Mn3Mg on amorphous HfSiO4
functional: ML-r2SCAN
remark: a learned potential made the glass
unrelaxed interfacial separation energy per unit area: 1.38 J/m2

Ti2Ga3/4H-SiC(0001) contact
functional: ML-r2SCAN
specific interface energy γi: 1.63 J/m2